ML-r²SCAN predicts that the CdZnTe2(001)/Ta2B interface has an interface energy per unit area of 1.43 J/m2.